PoCl2 (P-4n2) was studied in ML-r2SCAN+rVV10 shifted to the HSE06 gap, where its direct optical absorption onset E_onset at 1 μm⁻¹ equals 2.32 eV.
MgHfV2O8 (P-3m1) was studied in ML-r2SCAN shifted to the HSE06 gap, where its direct optical absorption onset E_onset at 1 μm⁻¹ equals 4.72 eV.
Within ML-r2SCAN+rVV10 shifted to the HSE06 gap, PdHf3Rb2Se6S (Cmcm) is found to have a direct optical absorption onset E_onset at 1 μm⁻¹ of 1.24 eV.
IrReY2BaH12 (R3m) was studied in ML-r2SCAN shifted to the HSE06 gap, where its direct optical absorption onset E_onset at 1 μm⁻¹ equals 2.90 eV.
CaH6I2 (C2/m) was studied in ML-r2SCAN+rVV10 shifted to the HSE06 gap, where its direct optical absorption onset E_onset at 1 μm⁻¹ equals 5.53 eV.
Sn2Mg15Li6C4N20 (I-42m) was studied in ML-r2SCAN shifted to the HSE06 gap, where its direct optical absorption onset E_onset at 1 μm⁻¹ equals 3.53 eV.
Within ML-r2SCAN+rVV10 shifted to the HSE06 gap, PuNa2CsCl6 (R3) is found to have a direct optical absorption onset E_onset at 1 μm⁻¹ of 5.70 eV.
Within ML-r2SCAN shifted to the HSE06 gap, In4Sc2O9 (P-3c1) is found to have a direct optical absorption onset E_onset at 1 μm⁻¹ of 4.44 eV.
lanthanum disulfide (P21/c) was studied in ML-r2SCAN shifted to the HSE06 gap, where its direct optical absorption onset E_onset at 1 μm⁻¹ equals 2.72 eV.
Fe4Co3HoO12 (Im-3) was studied in ML-r2SCAN+U shifted to the HSE06 gap, where its direct optical absorption onset E_onset at 1 μm⁻¹ equals 3.03 eV.
Within ML-r2SCAN+rVV10 shifted to the HSE06 gap, PuBr2Cl2 (P2/c) is found to have a direct optical absorption onset E_onset at 1 μm⁻¹ of 2.03 eV.
Within ML-r2SCAN shifted to the HSE06 gap, Li5Ti3Cu5Pt2Pb5 (P21) is found to have a direct optical absorption onset E_onset at 1 μm⁻¹ of 1.08 eV.
Ba2CoNbO6 (Fm-3m) was studied in ML-r2SCAN+U shifted to the HSE06 gap, where its direct optical absorption onset E_onset at 1 μm⁻¹ equals 3.63 eV.
Within ML-r2SCAN shifted to the HSE06 gap, Y3InS6 (Cmc21) is found to have a direct optical absorption onset E_onset at 1 μm⁻¹ of 3.23 eV.
Within ML-r2SCAN shifted to the HSE06 gap+SOC, Hg4Rb4As3PF24 (P-4) is found to have a direct optical absorption onset E_onset at 1 μm⁻¹ of 4.06 eV.
ZnSrOSe (Cmcm) was studied in ML-r2SCAN shifted to the HSE06 gap, where its direct optical absorption onset E_onset at 1 μm⁻¹ equals 3.29 eV.
K5H2F3 (C2/m) was studied in ML-r2SCAN+rVV10 shifted to the HSE06 gap, where its direct optical absorption onset E_onset at 1 μm⁻¹ equals 5.44 eV.
As2O2S (C2/m) was studied in ML-r2SCAN+rVV10 shifted to the HSE06 gap, where its direct optical absorption onset E_onset at 1 μm⁻¹ equals 3.06 eV.
Within ML-r2SCAN+rVV10 shifted to the HSE06 gap, Ca16As10IBr (I-4) is found to have a direct optical absorption onset E_onset at 1 μm⁻¹ of 2.27 eV.
Within ML-r2SCAN+rVV10 shifted to the HSE06 gap, O10H24ScN3 (P-1) is found to have a direct optical absorption onset E_onset at 1 μm⁻¹ of 6.80 eV.
Within ML-r2SCAN+rVV10 shifted to the HSE06 gap, K4Ag2AsP (Amm2) is found to have a direct optical absorption onset E_onset at 1 μm⁻¹ of 2.22 eV.
Within ML-r2SCAN+U shifted to the HSE06 gap, Fe5P4S16 (P-1) is found to have a direct optical absorption onset E_onset at 1 μm⁻¹ of 1.90 eV.
Cd3Mg2Te5 (I-4m2) was studied in ML-r2SCAN+rVV10 shifted to the HSE06 gap, where its direct optical absorption onset E_onset at 1 μm⁻¹ equals 2.17 eV.
CrScNd2Se6 (P21/c) was studied in ML-r2SCAN shifted to the HSE06 gap, where its direct optical absorption onset E_onset at 1 μm⁻¹ equals 1.56 eV.
Cs3Mg2NiF9 (P-3m1) was studied in ML-r2SCAN+U shifted to the HSE06 gap, where its direct optical absorption onset E_onset at 1 μm⁻¹ equals 7.13 eV.
La2MgO4 (C2/c) was studied in ML-r2SCAN shifted to the HSE06 gap, where its direct optical absorption onset E_onset at 1 μm⁻¹ equals 5.39 eV.
WVGdO6 (P42nm) was studied in ML-r2SCAN+U shifted to the HSE06 gap, where its direct optical absorption onset E_onset at 1 μm⁻¹ equals 2.38 eV.
Within ML-r2SCAN shifted to the HSE06 gap, calcium zinc oxysulfide (Cmcm) is found to have a direct optical absorption onset E_onset at 1 μm⁻¹ of 4.13 eV.
Within ML-r2SCAN+rVV10 shifted to the HSE06 gap, potassium silicide (Pm) is found to have a direct optical absorption onset E_onset at 1 μm⁻¹ of 1.93 eV.
CsBr2F7 (P21/c) was studied in ML-r2SCAN shifted to the HSE06 gap, where its direct optical absorption onset E_onset at 1 μm⁻¹ equals 5.01 eV.
Mn5AgBr12 (P1) was studied in ML-r2SCAN+U+rVV10 shifted to the HSE06 gap, where its direct optical absorption onset E_onset at 1 μm⁻¹ equals 0.90 eV.
Na2NbV9O22 (P1) was studied in ML-r2SCAN+U+rVV10 shifted to the HSE06 gap, where its direct optical absorption onset E_onset at 1 μm⁻¹ equals 1.85 eV.